Ni(001)/A-type sesquioxide-structured La2O3(0001) stack by ML-r2SCAN+rVV10 (remark: this method failed a lab check) → separation work 1.54 J/m2
Au(111)/C49-structured ZrSi2(001) stack by ML-r2SCAN+rVV10 (remark: this method failed a lab check) → separation work 2.51 J/m2
Pt(111)/Ta-ended CuAl2-structured Ta2B(001) stack by ML-r2SCAN+rVV10 (remark: this method failed a lab check) → separation work 6.03 J/m2
Pd(001)/α-MoB-structured WB(112) stack by ML-r2SCAN+rVV10 (remark: this method failed a lab check) → separation work 4.28 J/m2
Mo(110)/molybdenum disilicide-structured MoSi2(110) stack by ML-r2SCAN+rVV10 (remark: this method failed a lab check) → separation work 4.92 J/m2
Nb(110)/calcite-structured MgCO3(10−14) stack by ML-r2SCAN+rVV10 (remark: this method failed a lab check) → separation work 0.79 J/m2
Au(001)/rock salt-structured LiF(001) stack by ML-r2SCAN+rVV10 (remark: this method failed a lab check) → separation work 0.40 J/m2
Ir(111)/andalusite-structured Al2SiO5(101) stack by ML-r2SCAN+rVV10 (remark: this method failed a lab check) → separation work 0.88 J/m2
Cd(0001)/FeSi-structured CoSi(001) stack by ML-r2SCAN+rVV10 (remark: this method failed a lab check) → separation work 1.69 J/m2
Rh(111)/TaN-ended ε-Fe2N-structured Ta2N(11−21) stack by ML-r2SCAN+rVV10 (remark: this method failed a lab check) → separation work 5.09 J/m2
Mo(110) on ZnTiO3(0001) (ilmenite structure) by ML-r2SCAN+rVV10 (remark: this method failed a lab check) → separation work 1.57 J/m2
Rh(001)/ruthenium diboride-structured OsB2(210) stack by ML-r2SCAN+rVV10 (remark: this method failed a lab check) → separation work 4.38 J/m2
CuPd(110)/olivine-structured BeAl2O4(100) stack by ML-r2SCAN+rVV10 (remark: this method failed a lab check) → separation work 1.68 J/m2
Ir(001)/tugarinovite-structured WO2(111) stack by ML-r2SCAN+rVV10 (remark: this method failed a lab check) → separation work 2.69 J/m2
Tl(0001) on VB(101) (CrB structure) by ML-r2SCAN+rVV10 (remark: this method failed a lab check) → separation work 1.67 J/m2
Cu3Au(111)/orthorhombic perovskite-structured LaInO3(100) stack by ML-r2SCAN+rVV10 (remark: this method failed a lab check) → separation work 1.28 J/m2
Sn(100)/X1 oxyorthosilicate-structured La2SiO5(100) stack by ML-r2SCAN+rVV10 (remark: this method failed a lab check) → separation work 0.70 J/m2
Nb(110) on RuO2(100) (rutile structure) by ML-r2SCAN+rVV10 (remark: this method failed a lab check) → separation work 5.41 J/m2
Re(0001)/Y-ended aluminium diboride-structured YB2(0001) stack by ML-r2SCAN+rVV10 (remark: this method failed a lab check) → separation work 3.55 J/m2
Pb(111) on Sb2O3(100) (valentinite structure) by ML-r2SCAN+rVV10 (remark: this method failed a lab check) → separation work 0.20 J/m2
TiN(001)/ζ-Fe2N-structured Mo2C(110) stack by ML-r2SCAN+rVV10 (remark: this method failed a lab check) → separation work 2.91 J/m2
Rh(111)/Ta-ended TaN(10−12) (tungsten carbide type) stack by ML-r2SCAN+rVV10 (remark: this method failed a lab check) → separation work 5.23 J/m2
Sb(0001) on Al-ended AlB2(10−14) (aluminium diboride structure) by ML-r2SCAN+rVV10 (remark: this method failed a lab check) → separation work 0.78 J/m2
Sn(100)/monoclinic tungsten trioxide-structured WO3(001) stack by ML-r2SCAN+rVV10 (remark: this method failed a lab check) → separation work 0.57 J/m2
NiAl(110) on Sr-ended SrSnO3(010) (orthorhombic perovskite structure) by ML-r2SCAN+rVV10 (remark: this method failed a lab check) → separation work 1.01 J/m2
Al3Sc(111)/rock salt-structured BaO(001) stack by ML-r2SCAN+rVV10 (remark: this method failed a lab check) → separation work 0.98 J/m2
Re(0001)/CuAl2-structured W2B(101) stack by ML-r2SCAN+rVV10 (remark: this method failed a lab check) → separation work 5.54 J/m2
Mo(110) on HfGeO4(001) (scheelite structure) by ML-r2SCAN+rVV10 (remark: this method failed a lab check) → separation work 2.24 J/m2
Ni(001)/MnP-structured NiGe(210) stack by ML-r2SCAN+rVV10 (remark: this method failed a lab check) → separation work 3.33 J/m2
W(110)/zircon-structured YVO4(100) stack by ML-r2SCAN+rVV10 (remark: this method failed a lab check) → separation work 1.44 J/m2
Pd(001)/anti-CdI2-structured Ta2C(0001) stack by ML-r2SCAN+rVV10 (remark: this method failed a lab check) → separation work 5.71 J/m2
Ag(111)/TiO2-ended cubic perovskite-structured SrTiO3(001) stack by ML-r2SCAN+rVV10 (remark: this method failed a lab check) → separation work 0.84 J/m2